Estimates, from a fitted model

For each compound: ML-estimated Debye temperature [K]; ML-estimated highest phonon frequency [THz]; ML-estimated volume per atom [Å³]; ML-estimated melting temperature [K]
Pr₄BiTe₄ 190 4.62 33.2 2000
SnGe₂O₃F₂ 290 23.9 14.65 830
Im3̄ Ba₀.₈₅Pt₀.₈Ir₃.₂P₁₂ 400 15.3 16.60 1800
SnNb3Se6 240 9.00 22.7 1500
Li₁₂Ge₃Si₄ 480 14.6 15.99 1100
Ce2Ge5Re3 270 8.73 18.53 1800
BaAu1.18Ge2.82 250 6.08 22.4 1200
CaSnPd₂ 230 6.08 18.92 1500
SrAg2GeSe4 180 8.24 25.3 1100
NbAl₂Co₂ 480 12.4 13.53 1700
Ge₃As₂ 300 7.44 21.4 770
ZrNb2Co 270 7.11 17.29 1600
Zr₀.₀₃Ta₀.₉₇ 260 5.74 18.22 3100
LaB₅.₃₉Sn₀.₇ 610 32.1 11.73 2600
KAlSi 350 12.5 25.9 1100
CsSiTaS₅ 210 19.2 25.9 1200
ZnO₀.₉₈N₀.₀₂ 420 17.6 12.03 2100
Sr2Ge3Pt 260 7.60 24.5 1400
AgIn₀.₀₂Ga₀.₉₈Te₂ 180 6.23 29.7 1000
La₃Ni₁.₇₃Hf₀.₂₇B₂N₂.₉ 330 28.8 14.64 1800
GeSb2Se4 200 6.50 25.6 870
DyMo₂ 260 8.58 19.57 2000
BaGa0.76Ru0.24Si 260 11.4 26.2 1400
DyPt₂Ga₃ 280 7.41 17.43 1600